glassy Ga18Si13Sb31Te38 (at.%) was studied in ML-r2SCAN+rVV10 (remark: a learned potential made the glass), where its formation energy per atom equals -0.05 eV/atom.
Within an ML model of a dielectric-dependent hybrid + spin-orbit coupling, the interface of β-(InxGa1−x)2O3 (x = 0.125) with β-(AlxIn1−x)2O3 (x = 0.75), strained to β-Al0.25Ga1.75O3 (010) (remark: this method failed a lab check) is found to have a conduction band offset (second layer relative to the first layer) of 1.05 eV.